# Predictions of a model fitted to DFT for real and hypothetical materials

With ML-r2SCAN, we obtain for a-SiO2/(Gd,Th)Ox/a-HfO2 (Gd:Th = 50:50 in the interlayer) (remark: a learned potential made the glass; this method failed a lab check; the HfO2 is largely crystalline) a threshold voltage shift of -0.404 V. Calculations on the interface of GaAs with In0.3125Al0.5Ga0.1875As0.25P0.75, strained to GaAs (001) with ML-HSE06 + SOC (remark: this method failed a lab check) yield a CBM of In0.3125Al0.5Ga0.1875As0.25P0.75 relative to GaAs of 0.16 eV. Calculations on the (111) surface of Hf2Ge (I4/mcm) with ML-PBEsol yield a surface energy σ of 2.31 J/m². Calculations on a fluorine-on-oxygen substitution (F_O) in 1:2 ordered perovskite barium magnesium niobate (optimal growth conditions for forming the defect) with ML-r²SCAN with HSE06 band edges (remark: further charges may be stable) yield a midgap formation energy of -1.08 eV. Calculations on La2Mg3Si4 (Cmce) with ML-r2SCAN yield a plasma energy ħω_p of 2.48 eV. With ML-r²SCAN with HSE06 band edges, we obtain for Ti5Sn3/AlGaN2(10-10) (remark: this method failed a lab check) an electron Schottky barrier of 1.38 eV. Calculations on a calcium vacancy (V_Ca) in CaN4Ta2 (Ama2) with ML-r²SCAN with HSE06 band edges (remark: further charges may be stable) yield a (+/0) thermodynamic transition level above the valence band edge of 0.44 eV. With ML-r²SCAN+rVV10 with HSE06 band edges, we obtain for GaN(110) [F-43m] on top of NiSi3P4(101) [I-42m], coincidence cell 3 a VBM of GaN relative to NiSi3P4 of -1.96 eV. With ML-r²SCAN and r²SCAN+rVV10, we obtain for Lu4Mg2S4SiTe6 (P1) an ε∞ of 6.81. With ML-r²SCAN+rVV10, we obtain for AgRbSrTe2 (Cc) an electron effective mass of 0.228 m₀. With ML-r2SCAN, we obtain for LiGe3SbO5 (Cm) a r2SCAN high-frequency relative permittivity of 4.84. Calculations on a (001)-oriented AgBi2HoNpS7 surface (P4/nmm) with ML-r²SCAN+rVV10 (remark: 4f levels left out) yield an ionization energy of 5.33 eV.